Estimated by a model fitted to DFT

Formula  Symmetry  Case  Method  Result
4H-SiC  P63mc  Co at an interstitial site in the first coordination shell of La occupying one C site  estimated HSE06  binding energy for E_F pinned at mid-gap 1.1 eV
orthorhombic Si2N2O  -  C_N-Sr_Si complex  estimated HSE06  energy released by the reaction C_N(-1) + Sr_Si(-2) → C_N–Sr_Si(-3) -1.81 eV